Compound & Theory & Remark & ΔE$_v$ (film relative to the substrate) [eV] \\
\hline
P3121 Se(10-10) on I41/amd YVO4(100) & ML-r²SCAN+rVV10 with HSE06 band edges & - & 2.89 \\
Hf$_2$N$_2$S(0001) covered by CaCd$_2$Sb$_2$(0001), lattice match 2 & ML-r²SCAN+rVV10 with HSE06 band edges & - & 1.66 \\
SrBr$_2$(100) covered by PbF$_2$(111) & ML-r²SCAN+rVV10 with HSE06 band edges & - & -0.94 \\
AgCd$_2$GaS$_4$(110) covered by ZnF$_2$(110) & ML-r²SCAN+rVV10 with HSE06 band edges & - & -3.20 \\
MgTe(10-10) covered by Cs$_2$S$_3$(110) & ML-r²SCAN+rVV10 with HSE06 band edges & - & 0.48 \\
trigonal La$_2$O$_3$(0001) covered by TiO$_2$(110) [P4$_2$/mnm] & ML-r²SCAN+rVV10 with HSE06 band edges & - & -0.51 \\
rhombohedral LaAlO$_3$(10-14) covered by YOF(01-12) & ML-r²SCAN+rVV10 with HSE06 band edges & - & -0.37 \\
GdNbO$_4$(010) covered by GaAs(110) & ML-r²SCAN+rVV10 with HSE06 band edges & 4f levels left out & 3.82 \\
La$_2$Zr$_2$O$_7$(110) covered by RbH(100) & ML-r²SCAN+rVV10 with HSE06 band edges & - & 1.77 \\
Sm$_2$O$_2$Se(01-11) covered by ScAlO$_3$(001), lattice match 2 & ML-r²SCAN+rVV10 with HSE06 band edges & 4f levels left out & -2.11 \\
CdP$_2$(100) covered by CsBr(110), lattice match 2 & ML-r²SCAN+rVV10 with HSE06 band edges & - & -2.31 \\
P63/mmc WS2(0001) on P-3m1 AgScSe2(10-10), fit 3 & ML-r²SCAN+rVV10 with HSE06 band edges & - & 0.31 \\